monoclinic SrCaSc2Ga2O8 (#14); ML-HSE06 hybrid DFT; predicted band gap Eg 5.47 eV